Estimates, from a fitted model

The ML-estimated refractive index of MgH2TeO5 is 1.69 at ambient temperature.